Calculated results with some random noise added

At the approximate hybrid DFT (HSE06) level, the (Al<sub>Hf</sub>–S<sub>O</sub>) defect complex in monoclinic hafnium oxide (P2<sub>1</sub>/c, no. 14) (remark: a level of Al_Hf–S_O may be missing) shows an E(−1/+3) - E<sub>VBM</sub> of 2.15 eV.

According to approximate hybrid DFT (HSE06), vanadium (V, which isn't a vacancy) on Si's site next to interstitial F in 4H-SiC (P63mc) has a pair binding energy for vanadium<sub>Si</sub>[+1] + F<sub>i</sub>[−1] ⇌ (vanadium<sub>Si</sub>-F<sub>i</sub>)[0] (energy cost of separating the pair) of 0.81 eV.

According to approximate hybrid DFT (HSE06), the (Zn<sub>Ga</sub>–F<sub>i</sub>) defect complex in hexagonal gallium nitride (remark: Zn_Ga–F_i can rearrange into a lower defect) has an E(−1/0) - E<sub>VBM</sub> of 1.25 eV.

At the approximate hybrid DFT (HSE06) level, the (S<sub>Si</sub>–V<sub>Si</sub>) defect complex in diamond cubic silicon (Fd-3m, no. 227) shows a pair binding energy for S<sub>Si</sub>[+1] + V<sub>Si</sub>[−1] ⇌ (S<sub>Si</sub>-V<sub>Si</sub>)[0] (energy cost of separating the pair) of 2.48 eV.

According to approximate DFT (r2SCAN), Ar hopping between interstitial positions in wurtzite aluminum nitride (charge state 0) (remark: r2SCAN's barrier changed by +0.46 eV from the smaller supercell to the larger, so it may not be converged in the cell's size) has a migration barrier in the (0 0 1) plane of 1.51 eV.

According to approximate hybrid DFT (HSE06), the (O<sub>S</sub>–Ta<sub>W</sub>) defect complex in tungstenite (tungsten disulfide) (P6<sub>3</sub>/mmc, no. 194) has a pair binding energy for E<sub>F</sub> at the VBM (energy cost of separating the pair) of 0.12 eV.

At the approximate hybrid DFT (HSE06) level, the (N<sub>O</sub>–H<sub>i</sub>) defect complex in low quartz (silica) shows a pair binding energy for N<sub>O</sub>[−1] + H<sub>i</sub>[+1] ⇌ (N<sub>O</sub>-H<sub>i</sub>)[0] (energy cost of separating the pair) of 3.86 eV.

According to approximate hybrid DFT (HSE06), the (Ga<sub>As</sub>–Se<sub>As</sub>) defect complex in cubic gallium arsenide has a pair binding energy for Ga<sub>As</sub>[−1] + Se<sub>As</sub>[+1] ⇌ (Ga<sub>As</sub>-Se<sub>As</sub>)[0] (energy cost of separating the pair) of 0.47 eV.

At the approximate hybrid DFT (HSE06) level, the (V<sub>O</sub>–V<sub>O</sub>) defect complex in alpha-alumina shows a pair binding energy for V<sub>O</sub>[0] + V<sub>O</sub>[0] ⇌ (V<sub>O</sub>-V<sub>O</sub>)[0] (energy cost of separating the pair) of 0.06 eV.

At the approximate hybrid DFT (HSE06) level, Re on W's site next to a vacancy of W in 2H-WSe2 (P63/mmc) (remark: the donor level of Re_W is probably too deep) shows a pair binding energy for E<sub>F</sub> at the CBM (energy cost of separating the pair) of 1.08 eV.

According to approximate hybrid DFT (HSE06), Ge on Si's site next to Mg on Si's site in beta-Si3N4 (P63/m) (remark: Ge_Si–Mg_Si(-2) is lower with its parts further apart; Ge_Si–Mg_Si(-4) has rearranged away from the named sites; some electrons of Ge_Si–Mg_Si(-4) may be the host's own; Ge_Si–Mg_Si(-4) may not be converged) has an E(−4/−2) - E<sub>VBM</sub> of 5.5 eV.

At the approximate hybrid DFT (HSE06) level, the (Ta<sub>Zr</sub>–V<sub>Zr</sub>) defect complex in m-zirconia (remark: the host may rearrange around Ta_Zr–v_Zr(+1); the host may rearrange around v_Zr(0); v_Zr can rearrange into a lower defect) shows a pair binding energy for Fermi level at the host's own trapped hole's level (energy cost of separating the pair) of 0.17 eV.